Li8ZrO6 (10-12) [P63cm] / ML-r2SCAN meta-GGA / surface energy σ 0.92 J/m^2